Machine-learning estimates for real and hypothetical materials (not first-principles results)

- LiErSe₂ in R3̄m, No. 166: ML-DFT-r2SCAN effective mass (holes) 0.73 m0
- ZrMo₆S₈ in P1̄, No. 2: ML-DFT-r2SCAN effective mass (holes) 1.53 m0
- BeHAsO₄·H₂O in P2₁, No. 4: ML-r²SCAN+U+rVV10 effective mass (holes) 9.0 m0
- Sc₃FeCo₂O₉ in P2₁, No. 4: ML-r²SCAN+U effective mass (holes) 6.8 m0
- Ti₂SiN₄ in Imma, No. 74: ML-DFT-r2SCAN effective mass (holes) 0.58 m0
- CuInZrSe₂S in P6₃, No. 173: ML-DFT-r2SCAN effective mass (holes) 0.59 m0
- Li4Ca4CdGe2Se11 in Pmn21: ML-r²SCAN+rVV10 effective mass (holes) 1.24 m0
- NiSi(BO₃)₂ in R3̄, No. 148: ML-r²SCAN+U effective mass (holes) 3.3 m0
- C13H12BrP3O4 in C2/c: ML-r²SCAN+rVV10 effective mass (holes) 8.8 m0
- Ca₃PbCl₈ in R3̄m, No. 166: ML-r²SCAN+rVV10 effective mass (holes) 1.93 m0
- Sr₃ScBi₃ in C2/m, No. 12: ML-r²SCAN+rVV10 effective mass (holes) 0.81 m0
- Y4Al2O9 in P21/c: ML-r²SCAN+rVV10 effective mass (holes) 9.7 m0
- KCdScF6 in R3m: ML-DFT-r2SCAN effective mass (holes) 10.4 m0
- AuInMoS₄ in P3, No. 143: ML-r²SCAN+rVV10 effective mass (holes) 1.06 m0
- Li₄ZnTeO₆ in C2, No. 5: ML-DFT-r2SCAN effective mass (holes) 3.04 m0
- MoTe₁₅O₄₈ in F4̄3m, No. 216: ML-DFT-r2SCAN effective mass (holes) 6.1 m0
- LiAg2RhBr6 in R-3: ML-r²SCAN+rVV10 effective mass (holes) 2.55 m0
- Ba2TmGaSe5 in Cmc21: ML-DFT-r2SCAN effective mass (holes) 1.04 m0
- ZnMn₂F₆ in Pnnm, No. 58: ML-r²SCAN+U effective mass (holes) 10.7 m0
- Ba₆SnTe₃I₂ in C2/m, No. 12: ML-r²SCAN+rVV10 effective mass (holes) 1.42 m0
- Cs4GaHg2F9 in C2/c: ML-DFT-r2SCAN effective mass (holes) 3.6 m0
- Sr₂SnS₃ in Pnma, No. 62: ML-r²SCAN+rVV10 effective mass (holes) 0.68 m0
- K2Na9LiAl2As6 in P1: ML-DFT-r2SCAN effective mass (holes) 2.20 m0
- AlSnAsO₆ in P3̄1c, No. 163: ML-DFT-r2SCAN effective mass (holes) 3.8 m0